Output of a DFT surrogate

Task: estimate the ML-DFT-r2SCAN result for Zr2TiCr2CoSbPt5 in P-3m1.
Answer: minimum unscreened ħω_p over polarizations 1.59 eV

Task: estimate the ML-DFT-r2SCAN result for Sr2SiGe2P in Pmmn.
Answer: minimum unscreened ħω_p over polarizations 1.42 eV

Task: estimate the ML-DFT-r2SCAN result for CdCu2La5 in I4/mcm.
Answer: minimum unscreened ħω_p over polarizations 2.13 eV

Task: estimate the ML-DFT-r2SCAN result for In8Zn3La4 in C2/m.
Answer: minimum unscreened ħω_p over polarizations 2.33 eV

Task: estimate the ML-DFT-r2SCAN result for Ni4Zn11Zr8 in I4/mmm.
Answer: minimum unscreened ħω_p over polarizations 1.56 eV

Task: estimate the ML-DFT-r2SCAN result for Al27Ti5Ta18Sc10 in Cmmm.
Answer: minimum unscreened ħω_p over polarizations 1.77 eV

Task: estimate the ML-DFT-r2SCAN result for In3NiAu2 in P6_3/mmc.
Answer: minimum unscreened ħω_p over polarizations 5.33 eV

Task: estimate the ML-DFT-r2SCAN result for Ga2Pd5Si in Pbam.
Answer: minimum unscreened ħω_p over polarizations 3.87 eV

Q: What does ML-DFT-r2SCAN give for ScHfSn in P4/nmm?
A: The minimum unscreened ħω_p over polarizations is 1.60 eV.

Q: What does ML-DFT-r2SCAN give for MoHf2Mg in P4/mmm?
A: The minimum unscreened ħω_p over polarizations is 3.42 eV.

Task: estimate the ML-DFT-r2SCAN result for Au2Rh3Al3Ca10 in Cm.
Answer: minimum unscreened ħω_p over polarizations 1.84 eV

Q: What does ML-DFT-r2SCAN give for Pt3ZnMo in C2/c?
A: The minimum unscreened ħω_p over polarizations is 2.97 eV.

Q: What does ML-DFT-r2SCAN give for Rh2PdIr3In8 in P-3?
A: The minimum unscreened ħω_p over polarizations is 3.62 eV.

Q: What does ML-DFT-r2SCAN give for Pd6Au3P5 in Immm?
A: The minimum unscreened ħω_p over polarizations is 3.06 eV.

Q: What does ML-DFT-r2SCAN give for Sb6RhAs2 in P-62m?
A: The minimum unscreened ħω_p over polarizations is 3.16 eV.

Q: What does ML-DFT-r2SCAN give for Ge4NbW3 in Pmmm?
A: The minimum unscreened ħω_p over polarizations is 3.45 eV.

Task: estimate the ML-DFT-r2SCAN result for Pd3CaP2 in C2/m.
Answer: minimum unscreened ħω_p over polarizations 2.32 eV

Task: estimate the ML-DFT-r2SCAN result for GaCo2Ge in P4/mmm.
Answer: minimum unscreened ħω_p over polarizations 5.46 eV

Task: estimate the ML-DFT-r2SCAN result for TlY2As2 in P4/mbm.
Answer: minimum unscreened ħω_p over polarizations 2.75 eV

Task: estimate the ML-DFT-r2SCAN result for AlRh2Mg3La3 in P-62m.
Answer: minimum unscreened ħω_p over polarizations 2.44 eV

Q: What does ML-DFT-r2SCAN give for NiMnSb2 in P-3m1?
A: The minimum unscreened ħω_p over polarizations is 4.05 eV.

Q: What does ML-r2SCAN+U give for GaCr2AlS4O4 in Cmmm?
A: The minimum unscreened ħω_p over polarizations is 0.47 eV.

Task: estimate the ML-DFT-r2SCAN result for InTaTi2 in P4/mmm.
Answer: minimum unscreened ħω_p over polarizations 2.55 eV

Q: What does ML-DFT-r2SCAN give for HfV2Ga in Cmcm?
A: The minimum unscreened ħω_p over polarizations is 2.10 eV.